Estimates for ideal, clean interfaces

According to surrogate r2SCAN+rVV10, ScSi(001) on BiAlO3(11-20) (remark: this method failed a lab check: work of separation) has a work of separation of 2.17 J m⁻². At the surrogate r2SCAN+rVV10 level, TaB(111) (CrB type) covered by Cu3Au(111) (remark: this method has passed no lab check, and failed one on pairs that react) shows a work of separation of 3.42 J m⁻². According to surrogate r2SCAN+rVV10, Nd2O3(01-11) on CaF2(111) has a work of separation of 0.99 J m⁻². According to surrogate r2SCAN+rVV10, Ti3InN(111) on Ag(111) has a work of separation of 2.78 J m⁻².